Estimated by a model fitted to DFT

Q: What does ML-r2SCAN+rVV10 give for F-43m ScNiBi(110) on Pnma GdScO3(100)?
A: The interface separation energy is 1.35 J m⁻².

Task: estimate the ML-r2SCAN+rVV10 result for P$\bar{4}$m2 AlInAs$_{2}$(001) [zincblende (100)] deposited on P$\bar{1}$ Nb$_{2}$Se$_{9}$(010).
Answer: interface separation energy 0.58 J m⁻²